Estimated by a model fitted to DFT

Crystal, Space group, System, Method, Remark, Result
monoclinic hafnium dioxide, No. 14, B(Hf)–Fe(Hf) complex, surrogate HSE06, shallow levels aren't counted, (0/−1) charge transition level below the CBM 4.46 eV
diamond cubic elemental silicon, -, Au(Si)–K(i) complex, estimated HSE06, -, binding energy for Au(Si)^{0} + K(i)^{+1} → (Au(Si)–K(i))^{+1} (positive if bound) 0.3 eV
2H-WS2, P63/mmc, In on W's site next to N on S's site, surrogate HSE06, -, binding energy for In(W)^{-1} + N(S)^{-1} → (In(W)–N(S))^{-2} (positive if bound) -0.18 eV
MgO, Fm-3m, C on O's site next to interstitial Ni, ML-HSE06, shallow levels aren't counted, (+2/+1) charge transition level above the VBM 2.31 eV
alpha-aluminium oxide, -, C(i)–F(i) complex, ML-estimated HSE06, -, binding energy for Fermi energy at the valence band edge (positive if bound) 0.32 eV
hexagonal boron nitride, -, Sb(B)–Li(i) complex, ML-estimated HSE06, shallow levels aren't counted, (0/−1) charge transition level above the VBM 3.85 eV
beta-Si3N4, P63/m, O on N's site next to interstitial K, surrogate HSE06, -, binding energy for O(N)^{-1} + K(i)^{+1} → (O(N)–K(i))^{0} (positive if bound) 1.45 eV
monoclinic ZrO2, P21/c, Ba on Zr's site next to Sc on Zr's site, surrogate HSE06, -, binding energy for neutral pair from neutral constituents (positive if bound) 1.03 eV